Task: estimate the ML-r²SCAN result for ZrInGaSbPd2Pt2 [Amm2].
Answer: lowest bulk plasmon energy 13.6 eV

Q: What does ML-r²SCAN give for Cr3Mo intermetallic [C222]?
A: The lowest bulk plasmon energy is 11.2 eV.